Sr6Ca9Mg5Pd9 [P-4b2] / ML-DFT-r2SCAN / K0 36.1 GPa
YPt2Al [Pnma] / ML-DFT-r2SCAN / K0 140 GPa
KAuS [Pnma] / ML-r2SCAN+rVV10 / K0 19.5 GPa
MgCoCu [Imma] / ML-DFT-r2SCAN / K0 112 GPa
CoAl6 [R-3] / ML-DFT-r2SCAN / K0 108 GPa
Co3Cu3Te4Mo2P4 [P-43m] / ML-r2SCAN+rVV10 / K0 74 GPa
Co2MnS4 [P4122] / ML-r2SCAN+D4 / K0 88 GPa
NaBaLaSi3O9 [P-1] / ML-DFT-r2SCAN / K0 73 GPa
Mg2Fe2CoIrRuRh [P4/mmm] / ML-DFT-r2SCAN / K0 172 GPa
Ge2MgNi5 [Amm2] / ML-DFT-r2SCAN / K0 163 GPa
C42H22N8O2 [C2] / ML-r2SCAN+rVV10 / K0 15.0 GPa
Ni2CoO6 [P-3] / ML-DFT-r2SCAN / K0 85 GPa
NiRhPdAl [F-43m] / ML-DFT-r2SCAN / K0 200 GPa
Ta4MnGeC2 [P-6m2] / ML-DFT-r2SCAN / K0 209 GPa
NbV3Ru6 [P21/m] / ML-DFT-r2SCAN / K0 270 GPa
Ni2Ge(GaO3)2 [R-3] / ML-r2SCAN+U+rVV10 / K0 174 GPa